NaSrHf2F11 (R-3m, #166) was studied in ML-r²SCAN + SOC, where its conduction-band spin-splitting coefficient α equals 0.0000 eV Å.